Rb4Ag2TeSb [No. 38] / ML-r²SCAN with spin–orbit coupling / conduction spin splitting 0 meV
TaCuW4 [No. 191] / ML-DFT (r2SCAN) / longitudinal sound speed 5.0 km/s